In place of calculations or measurements, all entries below give a machine-learned model's estimate of what the named method would yield. Some random noise has been added.

The entry for the Hf interstitial added to a dopant-vacancy complex of composition As4V in Ge (Fd-3m) (remark: all defects neutral) records the ML-HSE06 interstitial trapping energy as 1.97 eV.
Based on ML-HSE06, the defect-defect binding energy for one Al atom in place of a host B atom and interstitial Fe on neighbouring sites in bulk hexagonal BN (remark: all defects neutral) is estimated at 2.0 eV.
[ML-r2SCAN] The energy of segregation (dopant at the optimal interface site minus dopant in the semiconductor) for an extra Au atom between lattice sites located at the SiGe(001)/LaSi2 (ThSi2 type) boundary (remark: an idealized interface) is about -3.07 eV.
For the relaxed separation work (lower of the values for leaving the impurity on the film or on the substrate) for Al-ended 211 MAX-type Ti2AlN(0001) covered first with B at an areal density of 2.0 nm^-2 and then with Cu3Au(111) (remark: not checked against measurements), the ML-r2SCAN value is 2.64 J/m².
If ML-HSE06 is used for a single Sn3ZnV defect in Ge, the resulting total complex binding energy (summed formation energies of the neutral constituents minus that of the neutral cluster) is 2.85 eV.
